Values estimated by a neural network for possibly hypothetical materials (not first-principles results):

Formula & Space group & Method & Result \\
\hline
NaAm(CO3)2 & Pmc21 & ML-r²SCAN & electronic permittivity 3.23 \\
Nb$_{4}$Ra$_{3}$BaO$_{14}$ & Cc & ML-r²SCAN & electronic permittivity 4.84 \\
BaSrNa2Se2F2 & P-31m & ML-HSE & electronic permittivity 3.53 \\
Bi$_{4}$GaSr$_{6}$Cs & I-42d & ML-r²SCAN & electronic permittivity by r2SCAN 10.6 \\
RbK4H5 & C2/m & ML-HSE & electronic permittivity 2.51 \\
Ba2Zn2InGaSe7 & P312 & ML-r2SCAN and r2SCAN+rVV10 & electronic permittivity 6.21 \\
Ba$_{3}$Mg$_{4}$B$_{3}$O$_{9}$F$_{5}$ & P6$_{3}$mc & ML-HSE & electronic permittivity 2.66 \\
CdPb$_{2}$O$_{2}$ICl & Cm & ML-HSE & electronic permittivity 5.03 \\
Ni$_{3}$Cs$_{2}$S$_{4}$ & Fmmm & ML-r²SCAN & electronic permittivity 5.91 \\
CsZr2(AsO4)3 & P21/c & ML-HSE & electronic permittivity 2.93 \\
boron subarsenide & R-3m & ML-HSE & electronic permittivity 7.02 \\
magnesium orthovanadate & R-3m & ML-HSE & electronic permittivity 3.49 \\
RbZnPuSe3 & Cmcm & ML-r2SCAN and HSE06 & electronic permittivity 5.09 \\
Al$_{2}$Si$_{2}$Te$_{7}$ & C2 & ML-r²SCAN & electronic permittivity by r2SCAN 8.0 \\
Y$_{2}$SrSe$_{4}$ & P4/ncc & ML-r²SCAN & electronic permittivity by r2SCAN 6.32 \\
STiPbO$_{6}$ & P-1 & ML-HSE06, on the structure from r2SCAN+U & electronic permittivity in HSE06 4.04 \\